Machine-learning estimates, not calculations

ML-r2SCAN+rVV10 gives TaIr3(100)/AlNbO4(001) (remark: this method failed a lab check: work of separation) a W_sep of 2.1 J/m^2. ML-r2SCAN+rVV10 gives Nb2AlC(0001)/Pd7Se4(110) a W_sep of 4.17 J/m^2. ML-r2SCAN+rVV10 gives ErMg(110)/Sc2C(0001) a W_sep of 2.17 J/m^2. ML-r2SCAN+rVV10 predicts that Si3Ge(110) [diamond structure (100)]/Mg2Ge(111) has a W_sep of 1.54 J/m^2. ML-r2SCAN+rVV10 gives Ta2N(0001)/RbPrSe2(0001) (remark: this method failed a lab check: work of separation) a W_sep of 0.73 J/m^2. ML-r2SCAN+rVV10 predicts that TiSe2(0001)/Ru2Si(010) has a W_sep of 1.33 J/m^2. ML-r2SCAN+rVV10 gives I4/mmm Ba2ZnN2(110) on Imma MgB7(011) a W_sep of 1.75 J/m^2. ML-r2SCAN+rVV10 gives Ti3Se4(10-10)/InGaAs2(100) [zincblende (110)] (remark: this method failed a lab check: work of separation) a W_sep of 0.96 J/m^2. ML-r2SCAN+rVV10 gives Fm-3m Cu(100) on C2/m Nb2Se(100) a W_sep of 2.23 J/m^2. ML-r2SCAN+rVV10 predicts that Ho(0001)/NdAlO3(0001) (remark: this method failed a lab check: work of separation) has a W_sep of 2.24 J/m^2. ML-r2SCAN+rVV10 gives NiSb2(010)/CoGa(110) a W_sep of 1.74 J/m^2. ML-r2SCAN+rVV10 predicts that V(100)/V5Si3(100) has a W_sep of 4.78 J/m^2. ML-r2SCAN+rVV10 predicts that MoP2(010)/DyH2(111) has a W_sep of 1.97 J/m^2. ML-r2SCAN+rVV10 gives AlInAs2(100) [zincblende (110)]/Bi2Sn2O7(110) a W_sep of 1.04 J/m^2. ML-r2SCAN+rVV10 predicts that Ni3Si(111)/Ti3AlC(100) has a W_sep of 3.76 J/m^2. ML-r2SCAN+rVV10 predicts that Co2MnSn(100)/Ho(0001) has a W_sep of 3.88 J/m^2. ML-r2SCAN+rVV10 gives YNbO4(010)/ZrMo2O8(11-1) a W_sep of 1.59 J/m^2. ML-r2SCAN+rVV10 gives NiSi(001)/Pm(0001) a W_sep of 3.41 J/m^2. ML-r2SCAN+rVV10 gives YP(100)/Li(110) a W_sep of 1.11 J/m^2. ML-r2SCAN+rVV10 predicts that HfMo2(111)/WC(10-10) has a W_sep of 5.57 J/m^2. ML-r2SCAN+rVV10 predicts that YSi(111)/ZnSb2O6(101) (remark: this method failed a lab check: work of separation) has a W_sep of 3.12 J/m^2. ML-r2SCAN+rVV10 predicts that Ni3N(0001)/Sm(0001) has a W_sep of 3.91 J/m^2. ML-r2SCAN+rVV10 predicts that In(001)/LaGa2(0001) has a W_sep of 2.03 J/m^2. ML-r2SCAN+rVV10 gives the Ir(001)/OsB2(110) (ruthenium diboride type) interface (remark: this method has passed no lab check, and failed one on pairs that react) a W_sep of 5.05 J/m^2. ML-r2SCAN+rVV10 gives W2B(001)/CaMg2Sb2(0001) (remark: this method failed a lab check: work of separation) a W_sep of 2.08 J/m^2. ML-r2SCAN+rVV10 predicts that hexagonal Co(10-10)/Ir2Si(100) has a W_sep of 4.03 J/m^2. ML-r2SCAN+rVV10 gives Nb3Sn(100)/Hf5Te4(110) a W_sep of 1.83 J/m^2. ML-r2SCAN+rVV10 gives Pm-3m PdCu3(110) on R-3c LaAlO3(10-11) (remark: this method failed a lab check: work of separation) a W_sep of 1.11 J/m^2. ML-r2SCAN+rVV10 predicts that PtSe2(0001)/ε-GaSe(0001) (remark: this method failed a lab check: work of separation) has a W_sep of 0.33 J/m^2. ML-r2SCAN+rVV10 gives Bi2SiO5(110)/YF3(010) a W_sep of 0.28 J/m^2. ML-r2SCAN+rVV10 predicts that Ba2ZnO3(010)/rhombohedral GeTe(11-20) has a W_sep of 0.51 J/m^2. ML-r2SCAN+rVV10 predicts that CuInSe2(101)/TlI(010) has a W_sep of 0.35 J/m^2.